* RbLuO2(10-14) [R-3m] with an InS(010) [Pnnm] overlayer: ML-r²SCAN+rVV10 with HSE06 band edges VBM of InS relative to RbLuO2 0.49 eV
* amorphous silicon aluminum germanium oxide (Al/(Si+Al+Ge) = 0.26, Ge/(Si+Al+Ge) = 0.07): ML-r²SCAN with HSE06's shift (remark: a learned potential made the glass; this method failed a lab check) predicted optical gap E_opt from Tauc extrapolation 5.93 eV